Compound, Symmetry, Case, Functional, CV/V [MJ/(m³ K)]
Sr3NiTc2O9, P-3m1, at 300 K, ML-r²SCAN+U, 2.8